Crystal & Symmetry & Theory & Young modulus [GPa] \\
\hline
Ac$_{2}$Pr & No. 194 & ML-r²SCAN & 33.9 \\